Estimated by a model fitted to DFT

formula	system	theory	migration barrier [eV]
rutile TiO2	diffusion of interstitial vanadium, q=+2	ML-estimated r²SCAN	1.44
θ-Al2O3	diffusion of the P_O-V_O complex, q=+1	ML-estimated r²SCAN	2.7
InP	diffusion of interstitial Te, q=+2	ML-predicted r²SCAN	1.23
β-Ga2O3	diffusion of interstitial P, q=-1	ML-predicted HSE	0.89